{"compound": "Pt3Sn(111) on ZrO2-ended BaZrO3(001) (cubic perovskite structure)", "method": "ML-r2SCAN+rVV10 with HSE06 band edges", "n-type barrier height [eV]": 2.29}
{"compound": "BeO(10−10) with a Cr(110) overlayer", "method": "ML-r2SCAN+rVV10 with HSE06 band edges", "n-type barrier height [eV]": 4.99}
{"compound": "BaF₂(111) with a Cu(111) overlayer", "method": "ML-r2SCAN+rVV10 with HSE06 band edges", "n-type barrier height [eV]": 3.59}
{"compound": "Na(110) on Ga2O3(010) (β-gallia structure)", "method": "ML-r2SCAN+rVV10 with HSE06 band edges", "n-type barrier height [eV]": 0.58}
{"compound": "BaO(001) with a Ru(0001) overlayer", "method": "ML-r2SCAN+rVV10 with HSE06 band edges", "n-type barrier height [eV]": 1.53}
{"compound": "4H-structured SiC(10−10) with an Ir(111) overlayer", "method": "ML-r2SCAN+rVV10 with HSE06 band edges", "n-type barrier height [eV]": 1.94}
{"compound": "W(110) on Ca-ended CaSnO3(010) (orthorhombic perovskite structure)", "method": "ML-r2SCAN+rVV10 with HSE06 band edges", "n-type barrier height [eV]": 0.04}
{"compound": "quartz-structured GeO₂(0001) with a Na(110) overlayer", "method": "ML-r2SCAN+rVV10 with HSE06 band edges", "n-type barrier height [eV]": 0.14}
{"compound": "ZnAl₂O₄(001) with a Mg(0001) overlayer", "method": "ML-r2SCAN+rVV10 with HSE06 band edges", "n-type barrier height [eV]": 1.46}
{"compound": "Li₃PO₄(110) with a Ru(0001) overlayer", "method": "ML-r2SCAN+rVV10 with HSE06 band edges", "n-type barrier height [eV]": 4.56}
{"compound": "Au(111) on YPO4(100) (zircon structure)", "method": "ML-r2SCAN+rVV10 with HSE06 band edges", "n-type barrier height [eV]": 4.29}
{"compound": "Bi₂O₃(010) with a Pb(111) overlayer", "method": "ML-r2SCAN+rVV10 with HSE06 band edges", "n-type barrier height [eV]": 1.12}